ML-r2SCAN+rVV10 with HSE06 band edges gives Pa-3 FeS2(100) on P-31m BaSb2O6(10-11), fit 2 a valence offset (film less substrate) of 2.41 eV.